We used a machine-learned model to estimate what the named method would give for every value below; these are not calculations or measurements. Some random noise has been added.

The work of separation that ML-estimated r2SCAN assigns to W(110)/Ga2O3(100) (β-gallia structure) with an amount of Cl equivalent to 1/3 ML between film and substrate (remark: not checked against measurements) is about 0.1 J/m2.
Density functional theory with ML-estimated r2SCAN+rVV10 puts the interfacial work of separation for the Bi(0001)/tetragonal zirconia-type ZrO2(101) interface with Si at an areal density of 10.3 nm^-2 (remark: this method failed a lab check: a work of adhesion's change between two substrates) at 0.6 J/m².
ML-estimated HSE06 | the centre in monolayer MoSe2 resulting from the capture of an extra Ta atom on the monolayer by a vacancy on the Se sublattice | pair binding strength (energy by which the neutral pair lies below its separate neutral constituents) | about 2.7 eV
For an interstitial Al atom at the plane of contact between Ni3Ge (Cu3Au type) and Si(110) (remark: an idealized interface), the interfacial segregation energy at the ML-estimated r2SCAN level of theory is -2.7 eV.
